Approximate values from a learned model for real and hypothetical materials (not calculations).

1. orthorhombic TaNb₁₃Ga₂Sn₂Pt in #35: ML-r²SCAN reflectance (650 nm) 60.1 %
2. cubic Cu₃Au₁₂Zn in #220: ML-r²SCAN interband ε2 (2 eV) 4.35
3. monoclinic Y₂NiSiO₆ in #14: ML-r2SCAN+U largest atomic moment 1.67 μB
4. monoclinic Ra₃CaNi₉P₁₄ in #12: ML-r²SCAN interband ε2 (5 eV) 7.87